Estimates for ideal, clean interfaces

With ML-estimated r2SCAN+rVV10, we obtain for hexagonal YSi₂(10-10) with a cubic TmMg(100) overlayer a work of separation of 2.9 J/m². Calculations on Im-3m Cr(100) on P6/mmm HfB2(10-11) with ML-estimated r2SCAN+rVV10 yield a work of separation of 4 J/m². Calculations on I4/mcm CuAl2(101) on Pnma LaRhO3(001) with ML-estimated r2SCAN+rVV10 (remark: this method failed a lab check: work of separation) yield a work of separation of 3.2 J/m². Calculations on R-3 CaMgC2O6(10-11) on Pbcm PbO(100) with ML-estimated r2SCAN+rVV10 yield a work of separation of 0.4 J/m². With ML-estimated r2SCAN+rVV10, we obtain for orthorhombic ScGe(111) with a MAX-phase Ti₂GaN(0001) overlayer a work of separation of 3.3 J/m². With ML-estimated r2SCAN+rVV10, we obtain for orthorhombic SrCaGe(100) with a cubic LaSn₃(100) overlayer (remark: this method failed a lab check: work of separation) a work of separation of 1.1 J/m². With ML-estimated r2SCAN+rVV10, we obtain for P4/mmm PdHg(101) on C2/m NiPS3(001) (remark: this method failed a lab check: work of separation) a work of separation of 0.7 J/m². With ML-estimated r2SCAN+rVV10, we obtain for Pm-3m NbRh3(100) on P63/mmc RhTe(10-10) a work of separation of 3.1 J/m². Calculations on hexagonal Hf(10-11) with a tetragonal TaO₂(100) overlayer with ML-estimated r2SCAN+rVV10 yield a work of separation of 2.9 J/m². With ML-estimated r2SCAN+rVV10, we obtain for cubic LaZn(111) with a cubic Cu₃Au(111) overlayer a work of separation of 2.6 J/m². Calculations on hexagonal ZrNi₃(0001) with a NaCl-type InTe(111) overlayer with ML-estimated r2SCAN+rVV10 yield a work of separation of 2.1 J/m². Calculations on orthorhombic Bi₂TeO₅(100) with a tetragonal ThOS(001) overlayer with ML-estimated r2SCAN+rVV10 yield a work of separation of 0.6 J/m². Calculations on rhombohedral MoS₂(0001) with a cubic Rb₂S(111) overlayer with ML-estimated r2SCAN+rVV10 yield a work of separation of 0.3 J/m². With ML-estimated r2SCAN+rVV10, we obtain for Sc(0001) on Zr-ended ZrB2(0001) (aluminium diboride structure) (remark: this method has passed no lab check, and failed one on pairs that react) a work of separation of 3.4 J/m². With ML-estimated r2SCAN+rVV10, we obtain for orthorhombic Si₂N₂O(100) with a CsCl-type HoRh(110) overlayer (remark: this method failed a lab check: work of separation) a work of separation of 3.4 J/m². With ML-estimated r2SCAN+rVV10, we obtain for a Ce(111)/LiCl(110) stack (remark: this method failed a lab check: a work of adhesion's change between two substrates) a work of separation of 0.7 J/m².